| formula | symmetry | case | method | antisite pair formation energy (nearby sites) [eV] |
|---|---|---|---|---|
| calcium ferrate(IV) | P6_3/mmc | Fe and Ca on each other's sites, charge: 0 | ML-r2SCAN meta-GGA | 3.59 |
| ScPt9In4 | P63/mmc | Pt and Sc on each other's sites, charge: 0 | ML-r2SCAN meta-GGA | 1.88 |
| Hf4RuPa | P4/mcc | Ru and Hf on each other's sites, charge: 0 | ML-r2SCAN meta-GGA | 1.95 |
| Sr5BiP2F | I4/mcm | Bi and Sr on each other's sites, charge: 0 | ML-r2SCAN meta-GGA | 5.32 |
| FeMg2 | Imma | Mg and Fe on each other's sites, charge: 0 | ML-r2SCAN meta-GGA | 0.88 |
| TiPd5Pt6 | Immm | Pd and Ti on each other's sites, charge: 0 | ML-r2SCAN meta-GGA | 0.41 |
| LaPd5Te2 | I4/mmm | Pd and Te on each other's sites, charge: 0 | ML-r2SCAN meta-GGA | 1.92 |
| AgCa2InS4 | I-42m | Ag and Ca on each other's sites, charge: 0 | ML-r2SCAN meta-GGA | 0.40 |